Within ML-HSE06+SOC, the In0.9375Al0.0625As0.5625P0.4375/AlP0.0625As0.9375 interface grown on GaSb(001) (remark: this method failed a lab check) is found to have an electron barrier from the first layer into the second of 0.5 eV.

Al2Au4ZnCa in R-3m was studied in ML-r²SCAN, where its formation energy equals -0.5 eV per atom.

the marcasite-type CuSe2(010)/tetragonal CuInSe2(101) interface was studied in ML-r2SCAN+rVV10 (remark: this method failed a lab check), where its work of separation equals 0.4 J/m².

the Fe(110)/Zr-terminated SrZrO3(101) (orthorhombic perovskite type) interface was studied in ML-r2SCAN+rVV10 with HSE06 band edges, where its electron barrier equals 1.8 eV.

Within ML-r²SCAN, the (011) surface of SrTiO3 in C2221 is found to have an ionization energy of 6.2 eV.

Within ML-r2SCAN+rVV10 with HSE06 band edges, Fd-3m LiZn(111) on P-3m1 BaMg2P2(0001) (remark: this method failed a lab check) is found to have an electron barrier of 0.4 eV.

Within ML-r2SCAN+rVV10, glassy silicon hafnium magnesium oxide (Hf/(Si+Hf+Mg) = 0.35, Mg/(Si+Hf+Mg) = 0.24) (remark: a learned potential made the glass) is found to have a formation energy of -3.2 eV/atom.

triclinic AlKAs2O7 in P-1 was studied in ML-r2SCAN+U, where its hole mass equals 6 m_e.

Within ML-r2SCAN with HSE06's shift, glassy zirconium niobium oxide (Nb/(Zr+Nb) = 0.25) (remark: a learned potential made the glass; this method failed a lab check) is found to have an estimated Tauc gap of 4.4 eV.

Within ML-GGA-PBEsol, the (100) face of orthorhombic Zr2S in Pnnm is found to have a work function of 3.9 eV.

Within ML-r2SCAN+rVV10, glassy boron silicon yttrium oxide (Si/(B+Si+Y) = 0.19, Y/(B+Si+Y) = 0.15) (remark: a learned potential made the glass) is found to have a density of 2.7 g/cm³.

Within ML-r2SCAN+rVV10, La6PtHg2S3 in P-31m is found to have a formation energy of -1.5 eV per atom.

Within ML-r2SCAN+rVV10, the tetragonal FePt(001)/Td-WTe2(001) interface (remark: this method failed a lab check) is found to have a work of separation of 1.4 J/m².

Within ML-r2SCAN+rVV10, rhombohedral KRb2Sb2Au3 in R-3m is found to have a formation energy of -0.5 eV per atom.

Within an ML model of a dielectric-dependent hybrid+SOC, the β-Al0.5In0.25Ga1.25O3/β-Al1.5In0.25Ga0.25O3 interface grown on β-Al0.25In0.25Ga1.5O3(010) (remark: this method failed a lab check) is found to have a hole barrier from the first layer into the second of 0.3 eV.

Within ML-r²SCAN, rhombohedral Co7YLa12 in R-3 is found to have an estimated band gap of 0.0 eV.